Learned estimates of DFT results

a-P0.52La0.48O1.23N0.53; ML-r²SCAN (remark: a learned potential made the glass); static dielectric constant ε0: 15.5
a-Si0.93Zr0.07O0.8N0.8; ML-r²SCAN (remark: a learned potential made the glass); static dielectric constant ε0: 7.08